Sr3Bi12Se7S14 (#131) / ML-r2SCAN+rVV10 and r2SCAN / frequency of the highest polar LO mode 301 cm⁻¹
LaNiSnSi (#63) / ML-DFT-r2SCAN / SOC-corrected formation energy -0.78 eV atom⁻¹